# Approximate values from a learned model for real and hypothetical materials

formula  functional  interface energy [J/m²]
Ga2AsSb(110) with a MgIr2 overlayer  ML-r2SCAN  0.5
InAlAs2(001) with a Sc3CoC4 overlayer  ML-r2SCAN  -0.2
AlN(0001) with a TiAl3 overlayer  ML-r2SCAN  1.8
In2AsP(110) with a Mo5Si3 overlayer  ML-r2SCAN  1.5
β-Ga2O3(100) with a TiCu overlayer  ML-r2SCAN  -3.0
InGaP2(110) with a LaGa2 overlayer  ML-r2SCAN  0.2
GaN(0001) with a Nb3Sn overlayer  ML-r2SCAN  0.6
ZnTe(001) with a Pt3Pb overlayer  ML-r2SCAN  0.2
SiGe(001) with a Cu2Sb overlayer  ML-r2SCAN  0.6
Ga2AsSb(110) with an Er3Si5 overlayer  ML-r2SCAN  0.1
GaP(110) with a RhSn2 overlayer  ML-r2SCAN  0.9
ZnO(000-1) with a Sc3In overlayer  ML-r2SCAN  -6.8